Estimates only: a machine-learned model predicted what each named method would give, and no value below is a calculation or measurement. Some random noise has been added.

System: the Si-Sb pair (Si_P–Sb_P) in zinc blende InP (F-43m); functional: surrogate HSE06; association energy (neutral defects, positive if bound): 0.2 eV.
The surrogate r2SCAN number for the dopant segregation energy of Ag at an interstitial site at the interface between a-ErLaO3 and Si(100) (remark: an idealized interface; a learned potential made the glass) is -1.39 eV.
When an interface holding 1.3e15 atoms/cm² of Cr between Ir(001) and Na2O(111) (antifluorite structure) (remark: not checked against measurements) is treated with surrogate r2SCAN, the impurity-modified work of separation is about 1.5 J m-2.
Within the surrogate HSE06 approximation, the interstitial trapping energy for the complex formed when a single Na interstitial joins a vacancy decorated with one Ge on adjacent substitutional sites in diamond cubic elemental silicon (Fd-3m) (remark: all defects neutral) takes the value about 2.70 eV.
In the case of an interface holding B at a dose of 4.7e14 cm^-2 between Pd(001) and YTaO4(010) (M′-fergusonite structure) (remark: not checked against measurements), the work of separation (relaxed separated slabs minus the joined interface, per unit area, with the impurity on its preferred side) from surrogate r2SCAN is about 0.50 J m-2.
For the Co_{i}–Ru_{Si} complex in Si, we find the surrogate HSE06 Eb (neutral pair from neutral constituents, positive = bound) to be 1.6 eV.
If you need the association energy for neutral defects (energy released on pairing) for the complex formed by Ti-site La and Ti-site Ta in antiferrodistortive strontium titanate, surrogate HSE06 gives about 3.0 eV.
With the surrogate HSE06 functional, the interstitial trapping energy for interstitial Ag held at the vacancy-centred Al4V cluster in Si-I (remark: all defects neutral) works out to 2.65 eV.
The interface segregation energy (referenced to the dopant inside the semiconductor, negative if the best interface site attracts it) obtained with surrogate r2SCAN for Pt at an interstitial site where a-Al0.8Y0.2O1.5 meets Ge(100) (remark: an idealized interface; a learned potential made the glass) is -0.8 eV.
Property: separation energy per unit area (after relaxation, impurity kept on the side that minimizes the energy); system: YVO4(100) (zircon structure) covered first with 0.86 ML of F and then with Ru(0001) (remark: this method failed a lab check: a work of adhesion's change between two substrates); surrogate r2SCAN+rVV10 value: 0.51 J m-2.
If surrogate r2SCAN is used for the As-on-Ge substitution at the interface that Ge(100) forms with Zr (hcp) (remark: an idealized interface), the resulting dopant segregation energy (positive if the dopant prefers the semiconductor interior to every interface site) is -1.48 eV.
Estimated pairwise binding energy for the first-neighbour pair formed by one Au atom adsorbed on the sheet and a vacancy left by a missing Mo atom in single-layer MoS2 (remark: all defects neutral) (surrogate HSE06): 3.1 eV.
Evaluating the relaxed work of adhesion for the Ga(010)/TiO2(110) (rutile structure) stack with C at 0.44 monolayer coverage between the layers (remark: not checked against measurements) with surrogate r2SCAN gives about 0.8 J m-2.
The binding energy (positive if they attract) (between neutral defects) that surrogate HSE06 assigns to F at an interstitial site neighboring Sc at an interstitial site in zincblende Si0.5Ge0.5 (F-43m, cubic, ordered mixed crystal) is 1.50 eV.
